Output of a DFT surrogate for materials that may not exist:

Task: estimate the ML-r2SCAN with HSE06 band edges result for Cl_{Te} in Ca8Sc2Ge3Te14 [No. 166] (at the defect's most favorable μ limit) (remark: further charges may be stable).
Answer: formation energy with the Fermi level at midgap 0.80 eV

Task: estimate the ML-r2SCAN+U result for Cu16MoK7O32 [No. 1].
Answer: estimated E_gap 0.53 eV

Q: What does ML-r2SCAN+rVV10 with HSE06 band edges give for InSe(0001) [P6_3/mmc]/SiO2(101) [P4_12_12]?
A: The VBO (InSe − SiO2) is 3.49 eV.

Task: estimate the ML-r2SCAN+rVV10 result for amorphous Zn83In11Hf4Sn2 oxide (remark: a learned potential made the glass).
Answer: Young modulus 97 GPa

Task: estimate the ML-r²SCAN result for Ba3Ga2Si4 [C2/m].
Answer: estimated E_gap 0.00 eV

Task: estimate the ML-r2SCAN+rVV10 result for V_{S}^0 in Ba15Ca5Bi8Se8S24 [No. 160] (sulfur chemical potential at its upper limit).
Answer: formation energy 2.71 eV

Task: estimate the ML-r2SCAN+rVV10 result for cubic BaF2(111) on top of cubic CdTe(100) (remark: this method failed a lab check).
Answer: interfacial work of separation 0.37 J m⁻²

Task: estimate the ML-r²SCAN result for amorphous SiO2/HfO2 with an oxide layer of 75% Sr and 25% Ce (remark: a learned potential made the glass; this method failed a lab check; the HfO2 is largely crystalline).
Answer: ΔV_th -0.912 V